Surrogate-model predictions

* cubic Sc3InN(110)/orthorhombic AlInN2(010) [wurtzite (10-10)] interface: surrogate r²SCAN+rVV10 (remark: this method failed a lab check: work of separation) separation work 2.62 J m⁻²
* cubic LaCd(110)/rhombohedral SrCN2(01-12) interface: surrogate r²SCAN+rVV10 (remark: this method failed a lab check: work of separation) separation work 1.18 J m⁻²
* orthorhombic Ga(001)/monoclinic PbTi3O7(100) interface: surrogate r²SCAN+rVV10 (remark: this method failed a lab check: work of separation) separation work 0.7 J m⁻²
* cubic MgAg(110)/tetragonal ZnF2(110) interface: surrogate r²SCAN+rVV10 (remark: this method failed a lab check: work of separation) separation work 1.13 J m⁻²
* trigonal TiSe2(0001)/hexagonal Pd2Ge(10-10) interface: surrogate r²SCAN+rVV10 separation work 1.04 J m⁻²
* orthorhombic ZrSi2(021)/orthorhombic ZrGe(010) interface: surrogate r²SCAN+rVV10 separation work 2.49 J m⁻²
* cubic Pt(100)/hexagonal Nb2AlC(10-10) interface: surrogate r²SCAN+rVV10 separation work 4.32 J m⁻²
* P-31m Ta2N(0001) on P-3m1 Mg3Sb2(0001): surrogate r²SCAN+rVV10 (remark: this method failed a lab check: work of separation) separation work 2.33 J m⁻²